Estimated by a model fitted to DFT

formula; functional; remark; W_sep [J m⁻²]
BaZnOS (011)/BaSi2O5 (100) stack; ML-r²SCAN+rVV10; -; 0.71
PbS (100)/YF3 (010) stack; ML-r²SCAN+rVV10; -; 0.34
film of Ce (111) on PtSi (210); ML-r²SCAN+rVV10; this method has passed no lab check, and failed one on pairs that react; 3.11
film of La (001) on MgB-ended MgB2 (10−14); ML-r²SCAN+rVV10; this method has passed no lab check, and failed one on pairs that react; 2.39
P-6m2 WC(10-10) on P-43m Cu3NbSe4(100); ML-r²SCAN+rVV10; this method failed a lab check: work of separation; 1.08
LaZn (111)/YAg (110) stack; ML-r²SCAN+rVV10; -; 1.88
Tm (10-10)/BaWO4 (101) stack; ML-r²SCAN+rVV10; this method failed a lab check: work of separation; 1.24
AuZn (110)/Ti3B4 (001) stack; ML-r²SCAN+rVV10; -; 2.89